Estimates, from a fitted model

Thanks — so Cs4Cu3Sc9S17 has an ML-estimated band gap of 1.88 eV, right?